Surrogate-model predictions

Formula	Theory	Work of separation [J/m^2]
Fe3O4 (111) (Fd-3m) with a Mo2GaC (0001) (P63/mmc) overlayer	surrogate r2SCAN+rVV10	3.62